Estimates, from a fitted model

> what's the room-temperature ML-estimated electron affinity E_A of SnH5GeCl3N2?
2.6 electron volts
> what's the room-temperature ML-estimated forbidden gap of Cu2TeS3?
1.6 eV
> what's the room-temperature ML-estimated elastic constant C11 of BeCO3?
135 gigapascals
> what's the room-temperature ML-estimated Knoop hardness of Ni4Co2.45Si0.55 (space group C2/c)?
2.9 GPa